Provenance: each value below was estimated by a machine-learned model emulating the named method, and none was calculated or measured. Some random noise has been added.

For the Au(111)-on-Sr-ended SrHfO3(101) (orthorhombic perovskite structure) interface carrying 1/3 ML of Mn (remark: this method failed a lab check: a work of adhesion's change between two substrates), the ML-estimated r2SCAN+rVV10 relaxed separation work (lower of the values for leaving the impurity on the film or on the substrate) is 1.52 J/m².
With ML-estimated HSE06, the pair binding strength (energy by which the neutral pair lies below its separate neutral constituents) for a single Ni interstitial immediately neighbouring a single Al interstitial in HfSiO4 is about 0.2 eV.
The table lists the ML-estimated HSE06 defect-pair binding energy for one Sb atom in place of a host Ti atom next to an empty O lattice site in TiO2 (I41/amd) (remark: all defects neutral) as about 0.8 eV.
In this work, the bulk-to-interface transfer energy (dopant energy at the best interface site minus that in the semiconductor) for the Pt interstitial at the interface of SiGe(001) with an overlayer of Y3Au2 (relaxed from COD 2018283) (remark: an idealized interface) at the ML-estimated r2SCAN level is -2.17 eV.
The ML-estimated HSE06 result for the complex binding energy (sum of the two neutral formation energies minus that of the neutral pair) of a defect pair in MgO with the Y_Mg substitutional defect next to the Mn interstitial is 1.90 eV.
